These calculated values have been blurred a little, so none is exact.

Within approximate r²SCAN+rVV10 with HSE06 band edges, the valence offset (film less substrate) for cubic Cs2PbCl6(100)/tetragonal KAlF4(001) comes to 2.20 eV.
For C2/c BiVO4(010) on Fm-3m Rb2PtCl6(100), the valence offset (film less substrate) at the approximate r²SCAN+rVV10 with HSE06 band edges level of theory is about -0.67 eV.
The table lists the approximate r²SCAN+rVV10 with HSE06 band edges valence offset (film less substrate) for orthorhombic Rh2O3(001)/cubic KI(110) as about 1.20 eV.
For orthorhombic YF3(101)/monoclinic LuNbO4(010), the valence offset (film less substrate) expected from approximate r²SCAN+rVV10 with HSE06 band edges is -2.12 eV.
Evaluating the valence offset (film less substrate) for I-42d CuBSe2(103) on Pnnm RuP2(001) with approximate r²SCAN+rVV10 with HSE06 band edges gives about -0.6 eV.
This section concerns tetragonal CdZnTe2(100) [zincblende (110)]/tetragonal HgCdTe2(001) [zincblende (100)], whose valence offset (film less substrate) in approximate r²SCAN+rVV10 with HSE06 band edges is -0.43 eV.
Note on monoclinic SrSiO3(11-1)/tetragonal KAgO(110): valence offset (film less substrate) with approximate r²SCAN+rVV10 with HSE06 band edges is about -2.02 eV.
We report the approximate r²SCAN+rVV10 with HSE06 band edges valence offset (film less substrate) for orthorhombic YF3(010)/orthorhombic Sb2S3(100) as about -4.49 eV.
Approximate r²SCAN+rVV10 with HSE06 band edges puts the valence offset (film less substrate) for cubic Rb2O(111)/tetragonal AlGaAs2(001) [zincblende (100)] at about 0.65 eV.
